Estimates for ideal, clean interfaces

SnS(100) covered by TiO(001)
functional: estimated r2SCAN+rVV10
remark: this method failed a lab check: work of separation
work of interfacial separation: 1.32 J/m2

NaBiO3(0001) covered by BaAg5(0001)
functional: estimated r2SCAN+rVV10
remark: this method failed a lab check: work of separation
work of interfacial separation: 2.24 J/m2